Learned estimates of DFT results for materials that may not exist (not simulated directly)

ML-r2SCAN+rVV10 with HSE06 band edges predicts that CsF (110) (Fm-3m) deposited on CdS (110) (F-43m) has a valence-band edge of the film above that of the substrate of -2.5 eV.